Estimates for ideal, clean interfaces

formula & method & work of separation [J m-2] \\
\hline
tetragonal Y$_2$BiO$_2$(001)/cubic TiRu(110) junction & ML-predicted r2SCAN+rVV10 & 2.68 \\
tetragonal Ba$_2$CaWO$_6$(001)/cubic CdS(100) junction & ML-predicted r2SCAN+rVV10 & 1.18 \\
orthorhombic PdP$_2$O$_6$(010)/tetragonal Ca$_4$As$_2$O(101) junction & ML-predicted r2SCAN+rVV10 & 1.27 \\
cubic Pd$_3$Sn(111)/orthorhombic Pd$_2$B(101) junction & ML-predicted r2SCAN+rVV10 & 3.1 \\